Neural-network predictions for possibly hypothetical materials (not calculations)

crystal & space group & system & theory & remark & result \\
\hline
Y$_6$SeO$_{12}$ & #148 & - & ML-DFT-r2SCAN & - & vibrational free energy (50 K) 64.7 meV/atom \\
Rb$_2$CoH$_5$ & #4 & - & ML-r2SCAN shifted to the HSE06 gap & - & onset of direct absorption at 1 per μm 3.68 eV \\
Ti$_3$Co$_2$Cu$_9$ & #11 & - & ML-DFT-r2SCAN & - & elastic constant (C13) 98 GPa \\
ZnGa$_6$Hf$_2$ & #12 & - & ML-DFT-r2SCAN & - & interband ε2 (1 eV) 46.3 \\
Au$_3$Pd$_2$In$_4$ & #12 & - & ML-DFT-r2SCAN & - & width of hyperbolic range 0.000 eV \\
CaHoSb & P-6m2 & - & ML-DFT-r2SCAN & - & resistivity times mean free path along worst axis 72 ×10⁻¹⁶ Ω m² \\
Pm-3m PrHg(100) on Cc Cu2SiSe3(010) & - & - & ML-r2SCAN+rVV10 with HSE06 band edges & this method failed a lab check; 4f levels left out & hole barrier 1.11 eV \\
Nb4Ru5Si4 & P-43m & - & ML-DFT-r2SCAN & - & largest atomic moment 0.291 μB \\
SmYTe3 & Cmcm & at 300 K & ML-r2SCAN+rVV10 & - & median speed (heat carriers) 1.62 km/s \\
Ba10La3Ga4Ni4 & Immm & - & ML-DFT-r2SCAN & - & plasmonic quality −ε1/ε2 at 633 nm 0.12 \\
kirchhoffite (CsSi$_2$BO$_6$) & - & - & ML-DFT-r2SCAN & - & electron density of states mass 0.49 m_e \\
LaCo3Al3 & P4/nmm & - & ML-DFT-r2SCAN & - & universal anisotropy index 0.52 \\
amorphous Te-Ge-Se (25 at.% Ge and 23 at.% Se, balance Te) & - & - & ML-r2SCAN+rVV10 & a learned potential made the glass & mean coordination 2.6 \\
AgCs$_2$YAs$_2$ & #164 & - & ML-r2SCAN shifted to the HSE06 gap & - & birefringence at 589 nm 0.66 \\
Sr$_3$W$_2$O$_9$ & #167 & interstitial oxygen ($\mathrm{O_{i}}$), under the most favorable growth conditions for the defect & ML-r2SCAN with HSE06 band edges & further charges may be stable & formation energy with Fermi level at valence band top (charge +2) 0.62 eV \\
Ba$_4$Cu$_2$Si$_{21}$ & #40 & - & ML-DFT-r2SCAN & - & interband ε2 (2 eV) 11.6 \\
Fr$_2$PdO$_5$ & #123 & - & ML-DFT-HSE06 & - & estimated least direct gap 1.99 eV \\
Zn2Zr2Dy2O9 & P-3c1 & at 300 K & ML-r2SCAN+U & - & lattice thermal conductivity in 100 nm grains 2.16 W/(m K) \\
NH$_4$GaBV$_2$O$_8$(OH) & #14 & - & ML-r2SCAN shifted to the HSE06 gap & - & Abbe number 28.0 \\
La$_7$Nb$_3$W$_4$O$_{30}$ & #2 & - & ML-DFT-r2SCAN & - & estimated gap slope with log volume -0.10 eV \\
Ca2Ga3Zn9 & Cmcm & - & ML-DFT-r2SCAN & - & least unscreened plasma energy over polarisations 3.94 eV \\
Ca4Pd2In5 & P2/m & - & ML-DFT-r2SCAN & - & volume 25.6 Å³ per atom \\
MgP$_2$ & #96 & - & ML-DFT-r2SCAN & - & ionic permittivity 1.76 \\
Cu$_2$TiO$_5$ & #74 & - & ML-r2SCAN+U shifted to the HSE06 gap & - & Abbe number 4.90 \\